ML-r²SCAN predicts that the hafnium tantalum antimonide HfTaSb$_2$ (space group P4mm, #99) has a resistivity ρ at 300 K of 20 μΩ-cm.
ML-r2SCAN+rVV10 gives a stack of two VFeSe$_3$ monolayers (remark: this method failed a lab check) an interlayer separation energy of 0.33 J/m².